Surrogate-model predictions

cubic cadmium selenide (100)/cubic potassium zinc fluoride (100) by ML-r2SCAN+rVV10 => work of separation 0.55 J/m²
Fd-3m YNi2(110) on Pm-3m CuAu3(110) by ML-r2SCAN+rVV10 => work of separation 3.56 J/m²
P-3m1 HfS2(0001) on P4/nmm BaHfN2(001) by ML-r2SCAN+rVV10 => work of separation 0.74 J/m²
hexagonal tantalum disilicide (10-11)/tetragonal TiGa3(101) by ML-r2SCAN+rVV10 => work of separation 2.98 J/m²
Pm-3n Mo3Si(100) on Fm-3m NaF(100) by ML-r2SCAN+rVV10 (remark: this method failed a lab check: work of separation) => work of separation 0.64 J/m²
cubic sodium chloride (110)/β-YSF(10-10) by ML-r2SCAN+rVV10 => work of separation 0.57 J/m²
hexagonal zirconium(0001)/ZrSi2-type hafnium digermanide (021) by ML-r2SCAN+rVV10 => work of separation 3.32 J/m²
antiperovskite Ti3AlN(100)/cubic Ba3SnO(100) by ML-r2SCAN+rVV10 => work of separation 1.45 J/m²
I4/m Hf5Te4(110) on Fm-3m ErSb(100) by ML-r2SCAN+rVV10 => work of separation 0.83 J/m²
P63/mmc LiO(11-20) on Fm-3m K2Se(110) by ML-r2SCAN+rVV10 => work of separation 0.92 J/m²
I-42m Ag2BaGeS4(100) on Fm-3m CaF2(111) by ML-r2SCAN+rVV10 => work of separation 0.36 J/m²
cubic V3Sb(110)/cubic rubidium selenide (110) by ML-r2SCAN+rVV10 (remark: this method failed a lab check: work of separation) => work of separation 1.07 J/m²
L12 ScRh3(100)/tetragonal CoGa3(001) by ML-r2SCAN+rVV10 => work of separation 4.89 J/m²
CsCl-type SmRh(111)/monoclinic molybdenum dioxide (10-1) by ML-r2SCAN+rVV10 => work of separation 2.7 J/m²
C15 NdMg2(110)/rhombohedral KLaTe2(01-12) by ML-r2SCAN+rVV10 (remark: this method failed a lab check: work of separation) => work of separation 0.96 J/m²
antimony(0001) on top of Ta-terminated 211 MAX-structured Ta2AlC(0001) by ML-r2SCAN+rVV10 (remark: this method has passed no lab check, and failed one on pairs that react) => work of separation 1.98 J/m²
hexagonal titanium monoselenide (10-10)/bcc lithium(110) by ML-r2SCAN+rVV10 => work of separation 1.23 J/m²
δ-NbN(100)/orthorhombic barium chloride (100) by ML-r2SCAN+rVV10 (remark: this method failed a lab check: work of separation) => work of separation 0.54 J/m²
fcc gold(110)/B27-TiB(001) by ML-r2SCAN+rVV10 => work of separation 3.55 J/m²
tetragonal Nb4O5(100)/cubic LaCd(110) by ML-r2SCAN+rVV10 => work of separation 2.57 J/m²
hexagonal tantalum disulfide (0001)/tetragonal strontium orthotitanate (001) by ML-r2SCAN+rVV10 (remark: this method failed a lab check: work of separation) => work of separation 0.62 J/m²
orthorhombic InGaN2(110) [wurtzite (10-10)]/antifluorite lithium oxide (111) by ML-r2SCAN+rVV10 => work of separation 1.52 J/m²
fcc silver(110)/monoclinic niobium diarsenide (20-1) by ML-r2SCAN+rVV10 => work of separation 1.82 J/m²
Fm-3m Ag(111) on Pnma NiGe(001) by ML-r2SCAN+rVV10 => work of separation 1.92 J/m²